Estimated by a model fitted to DFT

According to ML-HSE, an Ag–Ca defect pair (AgGa–CaGa) in gallium(III) phosphide has a binding energy (positive = bound) for (Ag(Ga)-Ca(Ga))[−2] from Ag(Ga)[−1] + Ca(Ga)[−1] of -0.15 eV.
At the ML-predicted HSE level, W on Zr's site next to interstitial N in monoclinic ZrO2 (P21/c) shows a binding energy (positive = bound) for n-type limit, E_F = E_c of 0.17 eV.
At the estimated HSE level, a Nb–Ti defect pair (NbGa–TiGa) in gallium(III) arsenide (remark: shallow levels aren't counted) shows a (+2/+1) thermodynamic transition level above the valence band edge of 0.32 eV.
According to ML-HSE, a Te–Be defect pair (Te(O)–Be(i)) in β-gallium(III) oxide (C2/m, no. 12) (remark: shallow levels aren't counted) has a (+4/+2) thermodynamic transition level above the valence band edge of 1.1 eV.
According to ML-estimated HSE, a Cr–Cu defect pair (Cr(i)–Cu(i)) in alpha-quartz silicon dioxide (remark: shallow levels aren't counted) has a (+1/0) thermodynamic transition level above the valence band edge of 5.39 eV.
According to surrogate HSE, a N–Mn defect pair (N(C)–Mn(i)) in carbon (Fd-3m, no. 227) has a binding energy (positive = bound) for (N(C)-Mn(i))[0] from N(C)[0] + Mn(i)[0] of 3.78 eV.
At the ML-HSE level, a Ta–Zr defect pair (TaY–ZrY) in bixbyite yttria (remark: shallow levels aren't counted) shows a (−1/−2) thermodynamic transition level above the valence band edge of 5.55 eV.
According to ML-estimated HSE, a Na–W defect pair (NaHf–WHf) in hafnia (Pca21, no. 29) (remark: shallow levels aren't counted) has a (−2/−3) thermodynamic transition level above the valence band edge of 4.12 eV.
At the estimated HSE level, a vacancy–Ni defect pair (V(Si)–Ni(i)) in silicon shows a binding energy (positive = bound) for n-type limit, E_F = E_c of 1.5 eV.
At the estimated HSE level, a Be–Cl defect pair (BeSi–ClC) in 3C-silicon carbide (F-43m, no. 216) shows a binding energy (positive = bound) for n-type limit, E_F = E_c of 3.13 eV.
At the ML-HSE level, F on O's site next to Sr on Zn's site in wurtzite ZnO (P63mc) shows a binding energy (positive = bound) for (F(O)-Sr(Zn))[+1] from F(O)[+1] + Sr(Zn)[0] of 0.28 eV.
At the estimated HSE level, Fe on Al's site next to S on N's site in wurtzite AlN (P63mc) shows a binding energy (positive = bound) for (Fe(Al)-S(N))[−1] from Fe(Al)[−1] + S(N)[0] of 0.93 eV.
At the surrogate HSE level, an In–vacancy defect pair (InGa–VN) in gallium(III) nitride (remark: shallow levels aren't counted) shows a (+3/+2) thermodynamic transition level above the valence band edge of 0.16 eV.
At the estimated HSE level, a S–O defect pair (S(Ge)–O(i)) in germanium shows a binding energy (positive = bound) for neutral pair from neutral constituents of 0.62 eV.
At the ML-HSE level, a Be–Fe defect pair (BeIn–FeIn) in bixbyite indium(III) oxide shows a binding energy (positive = bound) for (Be(In)-Fe(In))[−1] from Be(In)[−1] + Fe(In)[0] of 0.06 eV.
At the surrogate HSE level, a Ga–Ta defect pair (GaAl–TaAl) in sapphire (aluminum oxide) shows a binding energy (positive = bound) for (Ga(Al)-Ta(Al))[+1] from Ga(Al)[0] + Ta(Al)[+1] of 0.09 eV.
At the ML-estimated HSE level, a Mn–Ta defect pair (MnTi–TaTi) in rutile (titania) (remark: shallow levels aren't counted) shows a (+3/+2) thermodynamic transition level above the valence band edge of 0.3 eV.
At the ML-HSE level, an Y–Cu defect pair (Y(Zn)–Cu(i)) in zinc(II) selenide shows a binding energy (positive = bound) for (Y(Zn)-Cu(i))[+2] from Y(Zn)[+1] + Cu(i)[+1] of -0.2 eV.
According to ML-estimated HSE, Be on Hf's site next to La on Zr's site in HfZrO4 (Pc) (an ordered alloy) has a binding energy (positive = bound) for (Be(Hf)-La(Zr))[−3] from Be(Hf)[−2] + La(Zr)[−1] of 0.25 eV.
According to surrogate HSE, Fe on B's site next to P on N's site in h-BN (P63/mmc) has a binding energy (positive = bound) for n-type limit, E_F = E_c of 0.58 eV.
At the surrogate HSE level, an Ag–Sn defect pair (AgIn–SnIn) in IGZO (P2/m, no. 10) (ordered alloy structure) shows a binding energy (positive = bound) for (Ag(In)-Sn(In))[+2] from Ag(In)[+1] + Sn(In)[+1] of -0.22 eV.